About these data: all values are estimated by a machine-learned model of the named method and are neither calculated nor measured. Some random noise has been added.

Using ML-r2SCAN, we find that the segregation energy (best interface site versus semiconductor bulk, negative values favour pile-up) for Al on the Si sublattice sitting between the Ti2Ga3 film and the Si(111) surface (remark: an idealized interface) is -1.1 eV.
When N on a host lattice site in the interfacial region of Zr5Te4/Si(110) (remark: an idealized interface) is treated with ML-r2SCAN, the segregation energy is about -3.2 eV.
According to ML-r2SCAN, the best-site segregation energy for an interstitial Al atom at the interface of Ge(110) with an overlayer of Os (remark: an idealized interface) equals about -2.2 eV.
For the segregation energy of one F atom in an interstitial position located at the Si(110)/Er (hcp) boundary (remark: an idealized interface), ML-r2SCAN yields about -2.64 eV.
We report the ML-r2SCAN interfacial segregation energy for H at an interstitial site at the interface that Si(110) forms with Mo (remark: an idealized interface) as about -1.4 eV.
System: an interstitial Al atom at the interface between ScSi and Si(111) (remark: an idealized interface); functional: ML-r2SCAN; interfacial segregation energy: -1.1 eV.
